A fitted model's guesses for possibly hypothetical materials

When TlInCr2O8 (C2/m) is calculated with ML-r2SCANh, the εs is 10.0.
We ran ML-DFT-HSE06 on Ca₂PdAl (P2₁/m) and found that its predicted band gap is 0.00 eV.
When V on Mg's site in MgO (Fm-3m) is calculated with ML-DFT-HSE06 (remark: further charges may be stable), the (+/0) donor level above the valence band is 4.09 eV.
We ran ML-DFT-r2SCAN on Ca2CdGa6O12 (R3m) and found that its effective mass of electrons is 0.30 mₑ.
We ran ML-r2SCAN+rVV10 with HSE06 band edges on a PrPt₂(100) contact on PtGeSe(010) (remark: this method failed a lab check; 4f levels left out) and found that its n-type barrier height is 0.29 eV.
We ran ML-DFT-HSE06 on C₁₃H₁₃ClN₄O (P1̄) and found that its predicted band gap is 3.66 eV.
When In₀.₅Ga₀.₅As₀.₅Sb₀.₅/InₓAl₁₋ₓAs (x = 0.6875) on a (001) GaSb substrate is calculated with ML-HSE06 + spin-orbit coupling (remark: this method failed a lab check), the valence band step from the second layer to the first layer is 0.39 eV.
We ran ML-DFT-HSE06 on interstitial Mg in CdMg4O5 (I-4m2) (remark: further charges may be stable) and found that its (+/0) donor level above the valence band is 3.38 eV.
We ran ML-DFT-r2SCAN on the (210) surface plane of SrMnO₃ (Pnma) and found that its E_surf is 1.19 J/m2.
When a-Se₆₉Si₃₁ is calculated with ML-DFT-r2SCAN (remark: a learned potential made the glass), the ε(0) is 5.72.
When Mg₄IrPtSi₂ (P6̄m2) is calculated with ML-DFT-r2SCAN, the formation energy from the elements is -0.66 eV per atom.
When La₂₈Cr₂Te₇O₃₈ (P3̄m1) is calculated with ML-DFT-r2SCAN, the κL (avg., isotopically pure, 300 K, r2SCAN-BTE) is 2.62 W/mK.
When the C–H exchange defect in C₄H₅IN₄O₂ (Pmma) (charge: 0) is calculated with ML-DFT-r2SCAN, the total energy change on exchanging the positions of two nearby atoms is 1.32 eV.
We ran ML-DFT-r2SCAN on TaPO₅ (Pnma) and found that its predicted band gap is 3.64 eV.
We ran ML-DFT-r2SCAN on the (130) surface plane of BaHfGe₂O₇ (C2) and found that its E_surf is 1.25 J/m2.
When the (001) surface of Ca3TeSe2 (Immm) is calculated with ML-r2SCAN+rVV10, the ionization energy is 4.83 eV.
We ran ML-r2SCAN+U and HSE06 on MgVO3 (P-1) and found that its εs is 16.1.
When In₄SnS₄ (Pa3̄) is calculated with ML-DFT-r2SCAN, the optical dielectric constant is 7.59.
When MgY₅O₁₀ (P1) is calculated with ML-r2SCAN+U, the effective mass of electrons is 13.7 mₑ.
When an Y₃Pt/HfO₂ gate stack, with 4.5 interfacial O atoms per nm² is calculated with ML-DFT-r2SCAN (remark: a learned potential made the glass), the unrelaxed work of separation is 3.85 J/m2.
When a-As₁₈Ge₉Te₇₃ is calculated with ML-r2SCAN+rVV10 (remark: a learned potential made the glass), the mass density ρm is 5.45 g/cm^3.
When Cu3TiO4 (C2/m) is calculated with ML-r2SCAN+U and HSE06, the εs is 29.1.
We ran ML-r2SCAN+rVV10 with HSE06 band edges on monolayer ZrNCl on Hf(0001) (remark: this method failed a lab check) and found that its n-type barrier height is -0.25 eV.
When amorphous SiO₂/HfO₂ with a mixed-oxide dipole layer (75% Al, 25% Lu) is calculated with ML-DFT-r2SCAN (remark: a learned potential made the glass; this method failed a lab check; the HfO2 is largely crystalline), the threshold voltage shift is 0.025 V.
When trigonal SiO₂(101̄1) on top of CaTe(100) is calculated with ML-r2SCAN+rVV10 (remark: this method failed a lab check), the ideal work of separation (W_sep) is 1.48 J/m2.
We ran ML-r2SCAN+rVV10 on a-As₃₁Sb₉Te₆₀ (remark: a learned potential made the glass) and found that its mass density ρm is 5.54 g/cm^3.
We ran ML-DFT-r2SCAN on KZnF₃ (Pm3̄m) and found that its modulus of rigidity is 39.9 GPa.
We ran ML-DFT-r2SCAN on a CuZr/ZrO₂ gate stack (remark: a learned potential made the glass; this method failed a lab check) and found that its WF_eff is 3.72 eV.
We ran ML-DFT-r2SCAN on BaNb₂Co₂Si₃ (R32) and found that its ħω_p is 1.84 eV.
We ran ML-DFT-r2SCAN on the (001) surface plane of BaLaCuSeS₂ (Cmcm) and found that its E_surf is 0.53 J/m2.
We ran ML-HSE06 + spin-orbit coupling on Zn0.3125Mg0.6875S0.0625Te0.9375/Cd0.9375Mg0.0625Te on In0.5Ga0.5Sb(110) (remark: this method failed a lab check) and found that its valence band step from the second layer to the first layer is -0.59 eV.
When LaInO₃/CaₓPb₁₋ₓZrO₃ (x = 0.5) on a (001) LaGa₀.₅Y₀.₅O₃ substrate is calculated with an ML model of a dielectric-dependent hybrid + spin-orbit coupling (remark: this method failed a lab check), the conduction band step from the first layer to the second layer is 0.23 eV.